Properties predicted by machine learning for possibly hypothetical materials (not simulated directly).

ML-DFT-PBEsol run on La7TaVPt7 (space group R3m) finished: electrical resistivity at 300 K = 89 uOhm cm
ML-DFT-r2SCAN run on amorphous SiO2-Ta2O5 (molar ratio 98:2) (remark: a learned potential made the glass) finished: estimated gap with tail states = 4.99 eV
ML-DFT-HSE06 run on NiMo3F20 (space group P-1) finished: estimated bandgap = 3.92 eV
ML-DFT-r2SCAN run on VRh3/SiGe(100) interface finished: interfacial energy = -0.72 J m⁻²